ML estimates for possibly hypothetical materials

Task: estimate the ML-r2SCAN result for Pb3O3Mg in R-3.
Answer: modulus of rigidity (G) 15 GPa

Task: estimate the ML-r2SCAN+rVV10 result for PdPt2Sr6 in Pbca.
Answer: formation enthalpy -0.6 eV/atom

Q: What does ML-r2SCAN+rVV10 give for amorphous P-doped SiO2 (11 cation % P) (remark: a learned potential made the glass)?
A: The formation energy is -2.9 eV/atom.

Q: What does ML-r2SCAN+rVV10 give for amorphous Si-Ba-Al-O (cation ratio Si:Ba:Al = 51:34:15) (remark: a learned potential made the glass)?
A: The E-modulus is 57 GPa.

Task: estimate the ML-HSE06 with spin–orbit coupling result for AlAs0.5625P0.4375/Al0.0625Ga0.9375As (substrate: MgS(110)) (remark: this method failed a lab check).
Answer: hole barrier from the first layer into the second layer -0.7 eV

Task: estimate the ML-r2SCAN with HSE06's shift result for amorphous B28.1Y15.8O36.4N19.6 (remark: a learned potential made the glass; this method failed a lab check).
Answer: estimated Tauc gap 4.6 eV

Q: What does ML-r2SCAN+rVV10 give for P42/mnm MoO2(101) on Fd-3m SrPd2(111) (remark: this method failed a lab check)?
A: The interface separation energy is 2.1 J/m2.

Q: What does ML-r2SCAN give for zinc pyroarsenate in P21/c?
A: The high-frequency dielectric constant is 3.5.

Task: estimate the ML-r2SCAN result for Ca4HfGeO8 in P21/m.
Answer: bulk elastic modulus 118 GPa

Task: estimate the ML-r2SCAN+rVV10 result for amorphous strontium-silicon-nitrogen-hydrogen (62 at.% Sr, 10 at.% Si, 4 at.% N and 24 at.% H, mass density 2.464 g cm⁻³) (remark: a learned potential made the glass).
Answer: E-modulus 40 GPa

Q: What does ML-r2SCAN give for RbK2BiO2 in Pnnm?
A: The conduction-band effective mass is 1.5 m₀.

Q: What does ML-r2SCAN+rVV10 give for amorphous Si24Al49C27 at 2.552 g/cm³ (remark: a learned potential made the glass)?
A: The formation energy is 0.1 eV/atom.

Task: estimate the ML-r2SCAN+rVV10 result for the (210) surface of YbFeO3 in Pnma.
Answer: surface energy σ 1.6 J/m2

Task: estimate the ML-r2SCAN result for Nb3Al2 in I4/mmm.
Answer: formation enthalpy -0.3 eV/atom

Task: estimate the ML-r2SCAN result for SrMg2O3 in P42/mnm.
Answer: r2SCAN high-frequency relative permittivity 3.3

Q: What does ML-r2SCAN+rVV10 give for amorphous Sn-Ta-B-O (cation ratio Sn:Ta:B = 74:21:5) (remark: a learned potential made the glass)?
A: The formation energy is -2.0 eV/atom.

Q: What does ML-r2SCAN give for Sr3Zn5GaIr8 in P4/mmm?
A: The estimated E_gap is 0.0 eV.

Task: estimate the ML-r2SCAN result for amorphous Si27.9Ti8Sr2.3O37.1N24.7 (remark: a learned potential made the glass).
Answer: estimated band gap including tail states 2.0 eV

Task: estimate the ML-r2SCAN result for AcTa3AgS6 in P63/mmc.
Answer: resistivity ρ at 300 K 100 μΩ-cm

Q: What does ML-r2SCAN with HSE06's shift give for amorphous Nb78Y18Hf4 oxide (remark: a learned potential made the glass; this method failed a lab check)?
A: The estimated Tauc gap is 4.3 eV.

Q: What does ML-r2SCAN+U and HSE06 give for Pm2ZrMnCr2Se9 in P-1?
A: The static dielectric constant ε0 is 22.

Task: estimate the ML-HSE06 with spin–orbit coupling result for In0.25Ga0.75Sb/In0.8125Al0.1875As (substrate: InP(001)) (remark: this method failed a lab check).
Answer: electron barrier from the first layer into the second layer -0.6 eV

Task: estimate the ML-r2SCAN+rVV10 with HSE06 band edges result for a Zn-on-Al antisite (ZnAl) in zinc aluminate in P21/c (remark: further charges may be stable).
Answer: acceptor ionization energy (-/0) 1.9 eV

Q: What does ML-r2SCAN+U give for Sr2YAmO6 in Fm-3m?
A: The estimated E_gap is 1.7 eV.

Task: estimate the ML-r2SCAN+rVV10 result for Ba3As4(010) in Fdd2 (from the bulk band edges).
Answer: ionization potential 3.2 eV

Task: estimate the ML-HSE06 result for BaBOAs in R-3c.
Answer: estimated E_gap 2.0 eV

Q: What does ML-HSE06 give for ScBF6 in Fm-3m?
A: The high-frequency dielectric constant is 1.9.

Q: What does ML-r2SCAN+rVV10 with HSE06 band edges give for the TiN(001)/Nb2O5(110) interface?
A: The n-type SBH is 0.5 eV.

Q: What does ML-r2SCAN give for LaGeP3 in P21/c (at 300 K)?
A: The isotopically pure lattice thermal conductivity is 4 W/m·K.

Q: What does ML-HSE06 give for Ga2TiO5(100) in Cmc21 (from the bulk band edges)?
A: The ionization potential is 7.9 eV.

Task: estimate the ML-r2SCAN with HSE06 band edges result for interstitial O in MgCd3O4 in P-43m (in the growth that favours it most) (remark: further charges may be stable).
Answer: defect formation energy E^f for a mid-gap Fermi level 2.6 eV

Task: estimate the ML-PBEsol with spin–orbit coupling result for MgPtBi in F-43m.
Answer: resistivity ρ at 300 K 15 μΩ-cm